Estimates for ideal, clean interfaces

Formula, Method, Remark, Work of separation [J/m²]
film of tetragonal Ni₂B(110) on tetragonal Cu₂CdSiTe₄(110), surrogate r2SCAN+rVV10, this method failed a lab check: work of separation, 2.21
film of orthorhombic Zr₃AlN(001) on orthorhombic SrZrO₃(001), surrogate r2SCAN+rVV10, this method failed a lab check: work of separation, 2
film of orthorhombic CrB(111) on hexagonal TaS₂(0001), surrogate r2SCAN+rVV10, -, 1.19
film of hexagonal AuSn(101̄0) on hexagonal InGaO₃(0001), surrogate r2SCAN+rVV10, this method failed a lab check: work of separation, 1.27